Surrogate-model predictions for real and hypothetical materials (not simulated directly).

When TaS₂Cl₂ (2L) is calculated with ML-r2SCAN+rVV10 (remark: this method failed a lab check), the work of adhesion (W_ad) is 0.228 J/m2. When Ru (0001) on top of B-terminated CuAl2-type Ta₂B (001) is calculated with ML-r2SCAN+rVV10 (remark: this method failed a lab check), the separation work is 5.46 J/m2. When La₂CuAlS₅ (space group #36) is calculated with ML-DFT-HSE06, the estimated E_gap is 1.69 eV. When the (104) RhPt₄Zr₃ surface (space group #123) is calculated with ML-RPBE, the RPBE ΔE_ads(*O) is -1.15 eV. We ran ML-DFT-r2SCAN on the (100) IrP₂O₅ surface (space group #8) and found that its surface energy per unit area is 0.37 J/m2. We ran ML-DFT-r2SCAN on the (110) EuMoC surface (space group #129) and found that its WF is 2.84 eV. When tellurium vacancy hopping in HfTeO₅ (space group #2) (ion charge: 3, path: the easiest) is calculated with ML-r2SCAN on a learned potential's paths, the E_mig is 2.65 eV. When SrPbGeS₄ (space group #19) is calculated with ML-DFT-r2SCAN, the static dielectric constant ε_0 is 22.3.